compound; space group; case; theory; result
hexagonal Fe2 O8 Ru3; P6_3mc; -; ML-r²SCAN+U; largest piezoelectric energy harvesting (PEH) figure of merit 1.2 GPa
monoclinic Au3 Ni4 Zr2; C2/m; -; ML-r2SCAN; Poisson's ratio (μ) 0.35
monoclinic Bi7 S48 Sb24 W1; Cm; -; ML-r²SCAN+rVV10; tensile modulus 40 GPa
HfSi2(010) grown on LiCl(100); -; -; ML-r²SCAN+rVV10; interfacial dipole energy 1.1 eV
monoclinic rubidium auride; P2_1/m; -; ML-r2SCAN; IR intensity of the most intense mode 34 km/mol
La4Y3ScSe3O9; P-1; -; ML-r²SCAN+rVV10 shifted to the HSE06 gap; estimated E_onset − Eg 0.34 eV
tetragonal Mg1 N1 O2 Pa1; I4/mcm; -; ML-r²SCAN shifted to the HSE06 gap; α at 589 nm (direct transitions only) 0 per μm
monoclinic Ba1 O7 Pt2 Sn2; C2/m; at 300 kelvin; ML-r²SCAN+U; heat capacity at constant volume (Cv) 2.4 MJ/(m³ K)